{"formula": "ScTa3(AsO4)6", "sg": "R3", "xc": "ML-HSE06 hybrid DFT", "ε∞": 3.08}